an ML model of the study of a defect (r²SCAN, against HSE06's band edges) gives a Ru interstitial in barium disilicate (No. 15) (remark: further charges may be stable) a ΔH_f of the defect at E_F = E_VBM + E_g/2 in its most favorable growth limit of 3.51 eV.
an ML model of the study of a defect (r²SCAN+rVV10, against HSE06's band edges, with one trapped carrier's self-interaction removed) predicts that Sb incorporated on the Te sublattice in MnCd3Te4 (No. 121) (remark: further charges may be stable) has a ΔH_f of the defect at E_F = E_VBM + E_g/2 in its most favorable growth limit of 0.71 eV.
ML-r²SCAN+rVV10 with HSE06 band edges predicts that N incorporated on the S sublattice in Bi2TeS2 (No. 160) (growth conditions giving the lowest defect formation energy) (remark: further charges may be stable) has a defect formation energy E^f for a mid-gap Fermi level of 2.93 eV.
ML-r²SCAN with HSE06 band edges gives Te on Ge's site in SrGeTeO6 (P-6c2) (in the growth that favours it most) (remark: further charges may be stable) a defect formation energy E^f for a mid-gap Fermi level of 0.48 eV.
ML-r²SCAN with HSE06 band edges predicts that interstitial Pt in barium platinate (No. 167) (growth conditions giving the lowest defect formation energy) (remark: further charges may be stable) has a defect formation energy E^f for a mid-gap Fermi level of 4.76 eV.
an ML model of the study of a defect (r²SCAN+rVV10, against HSE06's band edges, with one trapped carrier's self-interaction removed) predicts that In incorporated on the Cd sublattice in ZnCd2Te3 (No. 9) (remark: further charges may be stable) has a ΔH_f of the defect at E_F = E_VBM + E_g/2 in its most favorable growth limit of 0.10 eV.
ML-r²SCAN with HSE06 band edges gives C incorporated on the Se sublattice in Be5Te3Se2 (No. 119) (growth conditions giving the lowest defect formation energy) (remark: further charges may be stable) a defect formation energy E^f for a mid-gap Fermi level of 2.26 eV.
an ML model of the study of a defect (r²SCAN+rVV10, against HSE06's band edges) predicts that a Cd interstitial in zirconium diselenide (No. 164) (remark: further charges may be stable) has a ΔH_f of the defect at E_F = E_VBM + E_g/2 in its most favorable growth limit of -0.36 eV.
ML-r²SCAN+rVV10 with HSE06 band edges gives Sb incorporated on the Hg sublattice in HgBaSe2 (No. 26) (growth conditions giving the lowest defect formation energy) (remark: further charges may be stable) a defect formation energy E^f for a mid-gap Fermi level of 0.31 eV.
ML-r²SCAN+rVV10 with HSE06 band edges gives interstitial Al in Ag2CdSiSe3S (Cm) (in the growth that favours it most) (remark: further charges may be stable) a defect formation energy E^f for a mid-gap Fermi level of 3.36 eV.
an ML model of the study of a defect (r²SCAN, against HSE06's band edges, with one trapped carrier's self-interaction removed) predicts that Li incorporated on the Mg sublattice in magnesium orthosilicate (No. 74) (remark: further charges may be stable) has a ΔH_f of the defect at E_F = E_VBM + E_g/2 in its most favorable growth limit of -0.20 eV.
ML-r²SCAN with HSE06 band edges predicts that Si incorporated on the As sublattice in Au2LaAs2 (No. 154) (growth conditions giving the lowest defect formation energy) (remark: further charges may be stable) has a defect formation energy E^f for a mid-gap Fermi level of 0.73 eV.
ML-r²SCAN with HSE06 band edges predicts that interstitial N in magnesium boron nitride (No. 123) (growth conditions giving the lowest defect formation energy) (remark: further charges may be stable) has a defect formation energy E^f for a mid-gap Fermi level of 2.68 eV.
ML-r²SCAN with HSE06 band edges gives Cl incorporated on the O sublattice in lanthanum yttrium oxide (No. 62) (growth conditions giving the lowest defect formation energy) (remark: further charges may be stable) a defect formation energy E^f for a mid-gap Fermi level of 0.75 eV.
ML-r²SCAN+rVV10 with HSE06 band edges predicts that vanadium incorporated on the W sublattice in W2SeS3 (No. 6) (growth conditions giving the lowest defect formation energy) (remark: further charges may be stable) has a defect formation energy E^f for a mid-gap Fermi level of -0.31 eV.
ML-r²SCAN with HSE06 band edges gives Al incorporated on the Sc sublattice in Cr2ScRbO8 (No. 12) (growth conditions giving the lowest defect formation energy) (remark: further charges may be stable) a defect formation energy E^f for a mid-gap Fermi level of 0.28 eV.
ML-r²SCAN with HSE06 band edges gives Sc incorporated on the Ca sublattice in InCaLiPN (No. 14) (growth conditions giving the lowest defect formation energy) (remark: further charges may be stable) a defect formation energy E^f for a mid-gap Fermi level of 1.03 eV.
an ML model of the study of a defect (r²SCAN+rVV10, against HSE06's band edges) predicts that a Cu interstitial in B4As3Sb (No. 215) (remark: further charges may be stable) has a ΔH_f of the defect at E_F = E_VBM + E_g/2 in its most favorable growth limit of 3.01 eV.
ML-r²SCAN+rVV10 with HSE06 band edges gives antisite K on the Hg sublattice in Hg9CdZn2K24Te12 (No. 1) (growth conditions giving the lowest defect formation energy) (remark: further charges may be stable) a defect formation energy E^f for a mid-gap Fermi level of 0.65 eV.
ML-r²SCAN with HSE06 band edges gives N on S's site in Cu2ZnGeS4 (I-4) (in the growth that favours it most) (remark: further charges may be stable) a defect formation energy E^f for a mid-gap Fermi level of 2.13 eV.
ML-r²SCAN+rVV10 with HSE06 band edges predicts that Sb incorporated on the Te sublattice in magnesium ditelluride (No. 205) (growth conditions giving the lowest defect formation energy) (remark: further charges may be stable) has a defect formation energy E^f for a mid-gap Fermi level of 1.29 eV.
an ML model of the study of a defect (r²SCAN, against HSE06's band edges) predicts that In incorporated on the Al sublattice in AlGa7As8 (No. 216) (remark: further charges may be stable) has a ΔH_f of the defect at E_F = E_VBM + E_g/2 in its most favorable growth limit of 0.12 eV.
ML-r²SCAN with HSE06 band edges gives K incorporated on the Ba sublattice in barium nickelate (No. 194) (growth conditions giving the lowest defect formation energy) (remark: further charges may be stable) a defect formation energy E^f for a mid-gap Fermi level of 0.89 eV.
an ML model of the study of a defect (r²SCAN, against HSE06's band edges, with one trapped carrier's self-interaction removed) gives a H interstitial in SnAl2O4 (No. 40) (remark: further charges may be stable) a ΔH_f of the defect at E_F = E_VBM + E_g/2 in its most favorable growth limit of 1.30 eV.
an ML model of the study of a defect (r²SCAN, against HSE06's band edges) predicts that interstitial Na in PtS (P42/m) (remark: further charges may be stable) has a ΔH_f of the defect at E_F = E_VBM + E_g/2 in its most favorable growth limit of 1.93 eV.
an ML model of the study of a defect (r²SCAN, against HSE06's band edges) gives a H interstitial in Ga4Ca3O9 (No. 35) (remark: further charges may be stable) a ΔH_f of the defect at E_F = E_VBM + E_g/2 in its most favorable growth limit of 0.04 eV.
ML-r²SCAN with HSE06 band edges gives Ba incorporated on the P sublattice in Ga4As3P (No. 215) (growth conditions giving the lowest defect formation energy) (remark: further charges may be stable) a defect formation energy E^f for a mid-gap Fermi level of 3.90 eV.
ML-r²SCAN with HSE06 band edges predicts that interstitial Cs in Cs6HF5 (C2/m) (in the growth that favours it most) (remark: further charges may be stable) has a defect formation energy E^f for a mid-gap Fermi level of 0.61 eV.
ML-r²SCAN with HSE06 band edges predicts that Po incorporated on the O sublattice in magnesium aluminum oxide (No. 227) (growth conditions giving the lowest defect formation energy) (remark: further charges may be stable) has a defect formation energy E^f for a mid-gap Fermi level of 5.97 eV.
an ML model of the study of a defect (r²SCAN+rVV10, against HSE06's band edges) gives Fe on As's site in As8Se9S3 (P-1) (remark: further charges may be stable) a ΔH_f of the defect at E_F = E_VBM + E_g/2 in its most favorable growth limit of 1.06 eV.
ML-r²SCAN+rVV10 with HSE06 band edges predicts that Br incorporated on the Se sublattice in CdNa2GeTeSe3 (No. 8) (growth conditions giving the lowest defect formation energy) (remark: further charges may be stable) has a defect formation energy E^f for a mid-gap Fermi level of 0.90 eV.
an ML model of the study of a defect (r²SCAN+rVV10, against HSE06's band edges, with one trapped carrier's self-interaction removed) gives a B interstitial in PdSr3As2 (No. 62) (remark: further charges may be stable) a ΔH_f of the defect at E_F = E_VBM + E_g/2 in its most favorable growth limit of 2.50 eV.